Estimates, from a fitted model

For each compound: ML-estimated band gap [eV]; ML-estimated shear modulus [GPa]; ML-estimated room-temperature thermal conductivity [W/(m K)]
Tl2MoCl6: 1.9 9 0.9
La₀.₉₉₅Pr₀.₀₀₅I₃: 3.3 12 0.69
Y₄ScAsS₉: 1.9 33 1.0
Cr₂AsHO₅: 2.6 55 3.4
K₀.₁Na₀.₉NbO₃: 3.4 55 2.6
Bi₀.₀₁Cd₀.₉₉Sb₀.₀₁Te₀.₉₉: 1.4 14 3.2
Sn₂SbO₂N₀.₀₄I₂.₉₆: 1.7 11 0.71
Ge₁.₀₁In₀.₀₀₉₂Al₀.₀₀₀₈Ga₀.₀₁Te: 0.71 20 1.7
Ca₄P₂F₃: 2.0 37 3.2
BaLaGaTe₅S₁₄: 1.8 13 0.66
Ag₂B₂SiSe₆ (Cc): 2.5 17 0.74
EuErAgS₃: 2.0 30 1.2
CrOI: 1.7 23 5.8
SiSbSe₃: 1.2 15 1.1
Pr2HfS5: 1.5 43 1.4
RbSn₁.₇Pb₀.₃Br₅: 3.0 7.9 0.35
Eu5Ge3O13: 3.3 46 4.0
RbInTe₂: 1.9 11 0.9
AgCa2GaS4: 2.7 19 1.2
K₂PdBr₀.₆Cl₃.₄: 1.8 8 1.1
Sr₀.₇₅Ba₀.₂₅GeO₃: 4.6 46 1.9
Mn₀.₉Cu₀.₁O (Fm3̄m): 2.8 54 5.0
HfSe₂Br₁₂: 2.5 5.9 0.55
Sm₃Fe₅S₁₂: 0.62 29 2.3
K₅Al₃Sn₆Au₂Se₂₂: 1.7 11 0.50
EuGdCuTe₃: 1.2 21 1.1
Tm₀.₀₅Ho₁.₉₅Ti₂O₇: 3.6 100 1.9
Sr2NdPO6: 5.7 57 1.8
KTe₁.₅Fe₀.₅O₆: 2.2 41 2.7
Rb2HgS2: 3.1 8 0.9
SrHgSn0.92Si0.08Se4: 2.1 16 0.48
Al0.98Ga0.02P: 2.5 49 40